Machine-learning estimates, not calculations

zircon, ZrSiO4, Ge_Zr-Ti_Si complex
functional: ML-estimated HSE06
binding energy (positive if they attract) (Ge_Zr(-2) + Ti_Si(0) → Ge_Zr–Ti_Si(-2)): 0.49 eV

monoclinic ZrO2 (P21/c), Ca at a site normally held by Zr next to the C interstitial
functional: estimated HSE06
energy released by the reaction Ca_Zr(-2) + C_i(-1) → Ca_Zr–C_i(-3): -0.03 eV

alpha-SnO, single Sn atom replacing O adjacent to the As-on-O substitution
functional: ML-estimated HSE06
pair binding energy (As_O(-1) + Sn_O(+4) + h⁺ → As_O–Sn_O(+4)): 1.81 eV

rhombohedral LaAlO3, nearest-neighbour pair of F occupying one O site and substitutional Ga on the Al site
functional: ML-HSE06
energy lowering upon pairing, F_O(+1) + Ga_Al(0) → F_O–Ga_Al(+1): 0.13 eV

wurtzite BeO, Lu_Be-Mg_Be complex
functional: ML-predicted HSE06
binding energy (attraction positive) for Lu_Be(+1) + Mg_Be(+1) → Lu_Be–Mg_Be(+2): -0.09 eV

beta-Si3N4, O_N-Mn_i pair
functional: ML-HSE06
binding energy of the +2 complex: -0.61 eV

4H-SiC (P63mc), vacancy of Si next to interstitial vanadium (V, which isn't a vacancy)
functional: ML-HSE
complex binding energy for Fermi level at the conduction band minimum (positive if bound): 4.29 eV

monoclinic HfO2, Cu_i defect directly beside substitutional Al on the Hf site
functional: ML-estimated HSE06
binding energy (positive if they attract) (Fermi level at the host's own trapped hole's level): 0.65 eV

diamond (C), vacancy on the C sublattice with substitutional W on the C site as its nearest neighbour
functional: ML-predicted HSE06
binding energy of the neutral pair: 11.06 eV

cubic Y2O3 (Ia-3), nearest-neighbor pair of a Mg_Y substitution and Hf on the Y site
functional: estimated HSE06
complex binding energy for total charge 0: 0.38 eV

wurtzite AlN (P63mc), single Ni interstitial and Ta on the Al sublattice side by side
functional: estimated HSE06
complex binding energy for total charge 0: 0.82 eV

wurtzite GaN, single Zr atom replacing Ga next to P occupying one Ga site
functional: surrogate HSE06
binding energy when E_F lies at mid-gap: -0.74 eV

zinc-blende ZnSe, Li on Zn's site next to interstitial Cu
functional: estimated HSE06
equilibrium binding energy at mid-gap: 0.71 eV

2H-MoS2 (P63/mmc), Nb at a Mo site paired with Re at a Mo site
functional: surrogate HSE06
charge-neutral pair binding energy: 1.35 eV

rutile SnO2, Ga_O-Re_Sn complex
functional: ML-predicted HSE06
binding energy for E_F pinned at mid-gap: 0.13 eV

InGaZnO4 (P2/m), nearest-neighbor pair of Na at a Ga site and substitutional Al on the Zn sublattice, an ordered alloy
functional: ML-estimated HSE06
equilibrium binding energy at the valence band's top: 0.05 eV

HfZrO4 (Pc), Be on Hf's site next to a vacancy of Zr, an ordered alloy
functional: ML-HSE06
binding energy (positive if they attract) (Fermi level at the conduction band's bottom): -0.6 eV

monoclinic Ga2O3, Mn at an interstitial site with N substituting for O as its nearest neighbour
functional: ML-HSE06
E_B (neutral): 1.98 eV

bixbyite In2O3 (Ia-3), N_O substitution beside Li in place of one In atom
functional: ML-estimated HSE06
neutral complex dissociation energy: 3.38 eV

diamond cubic Si, nearest-neighbour configuration of a single Ni interstitial and a single P atom replacing Si
functional: ML-predicted HSE06
fixed-charge binding energy for P_Si(+1) + Ni_i(0) → P_Si–Ni_i(+1): -0.08 eV

tetragonal SrTiO3, vacancy on the Sr sublattice in the first coordination shell of one Ba atom in place of a host Ti atom
functional: ML-HSE06
binding energy (positive if they attract) (Fermi level at the conduction band's bottom): 0.22 eV

α-Al2O3 (R-3c), single S atom replacing O next to F on the O sublattice
functional: estimated HSE06
binding energy (positive if they attract) (F_O(+1) + S_O(+2) → F_O–S_O(+3)): -0.37 eV

hafnon, HfSiO4, F_O-Na_i pair
functional: estimated HSE06
binding energy (positive if they attract) (F_O(-1) + Na_i(-1) → F_O–Na_i(-2)): 0.57 eV

zinc-blende GaP, Li_Ga-Sn_Ga complex
functional: ML-predicted HSE06
pair binding energy (Li_Ga(-2) + Sn_Ga(+1) → Li_Ga–Sn_Ga(-1)): 0.72 eV

zinc-blende AlAs (F-43m), Cu interstitial paired with the Ge_Al substitutional defect at nearest-neighbour distance
functional: ML-estimated HSE06
binding energy of the pair in charge state +2: -0.34 eV

diamond-cubic Ge (Fd-3m), W on Ge's site next to interstitial H
functional: ML-estimated HSE06
binding energy of the neutral pair: 1.56 eV

wurtzite ZnO, Ni_Zn substitutional defect and the F_O substitutional defect on neighbouring sites
functional: estimated HSE06
Fermi-level-dependent binding energy at the conduction band's bottom: 0.08 eV

zinc-blende SiGe (F-43m), 1NN complex of the Ba_Ge substitutional defect with the Mg-on-Si substitution, an ordered alloy
functional: ML-estimated HSE06
binding energy (positive if they attract) (Fermi level at the conduction band's bottom): 0.31 eV

α-quartz GeO2 (P3121), vacancy on the O sublattice adjacent to Li occupying one Ge site
functional: ML-HSE06
binding energy of the complex formed via Li_Ge(-1) + v_O(0) → Li_Ge–v_O(-1): 3.35 eV

cubic Sc2O3 (Ia-3), complex of the Fe_Sc substitutional defect and a single O vacancy at nearest-neighbour separation
functional: ML-predicted HSE06
energy lowering upon pairing, Fe_Sc(-1) + v_O(0) → Fe_Sc–v_O(-1): 0.75 eV

zinc-blende CdTe (F-43m), interstitial H next to interstitial Li
functional: ML-HSE06
binding energy for E_F pinned at mid-gap: -0.21 eV

zinc-blende InP (F-43m), Ga_P-V_In pair
functional: ML-estimated HSE06
binding energy (Fermi level at the valence band's top): 3.47 eV